Calculated results with some random noise added

formula	space group	case	theory	remark	result
monoclinic HfO2	-	S on O's site next to interstitial F	approximate HSE06	S_O–F_i can rearrange into a lower defect	ε(+1/-1) above the valence band maximum 2.37 eV
wurtzite AlN	-	Hf in place of one Al atom paired with Li in place of one Al atom	approximate HSE06	-	0/-1 thermodynamic level (from VBM) 1.25 eV
diamond cubic Si	Fd-3m	zinc substituting for silicon	approximate HSE06	-	transition level above valence band (0/-1) 0.16 eV
α-Al2O3	-	nearest-neighbor pair of hafnium on the aluminum site and substitutional hafnium on the aluminum sublattice	approximate HSE06	-	thermodynamic charge transition level (0/-1) from the valence band 7.16 eV
beta-Ga2O3	C2/m	Mg substituting for Ga with Sn substituting for Ga as its nearest neighbour	approximate HSE06	-	location of ε(+1/0) above the valence band edge -0.29 eV